Estimates, from a fitted model

ML-estimated fundamental band gap [electron volts]
Gd₂.₆₆Sc₁.₃₄S₆ | 1.8
Rb₀.₉₅Tl₀.₀₅GdS₂ | 3.6
CrS₃Si | 1.6
AlLa₃O₇Sn | 3.8
Ca2SiTe4 | 1.4
Ba2.98Sr0.02BPO3 | 2.2
MgO₄Sc₂ | 5.9
Ca₂P₂Sr | 2.2